Q: What does ML-RPBE give for Ca₂Ga₂O₂Se₃(0001) (P3̄m1)?
A: The CO adsorption energy (RPBE) is 0.08 eV.

Q: What does ML-r²SCAN+rVV10 with HSE06 band edges give for Al(001) on Ca-ended CaZrO3(010) (orthorhombic perovskite structure)?
A: The Schottky barrier height for electrons is 0.98 eV.

Task: estimate the ML-r²SCAN with HSE06 band edges result for Ga₂AsSb(001) contacted by Nb₅Te₄ (remark: this method failed a lab check).
Answer: Schottky barrier height for electrons 0.21 eV

Q: What does ML-DFT (r2SCAN) give for Si₃VPd₂ (P4mm)?
A: The plasma energy ħω_p is 3.22 eV.

Task: estimate the ML-r²SCAN+rVV10 result for CsSb₂ (C2/m).
Answer: effective mass of a hole (m*_h) 0.64 m0

Q: What does ML-DFT (r2SCAN) give for Te at infinite dilution in β-cobalt?
A: The E_sol relative to the pure solute element is 1.35 eV.

Q: What does ML-DFT (r2SCAN) give for YIn2N3 (Pmn21)?
A: The electronic contribution to the dielectric constant from r2SCAN is 7.11.

Task: estimate the ML-r²SCAN+rVV10 with HSE06 band edges result for Fm-3m ScAs(100) on Cmc21 SrBi2Ta2O9(100) (remark: this method failed a lab check).
Answer: Schottky barrier height for electrons 0.67 eV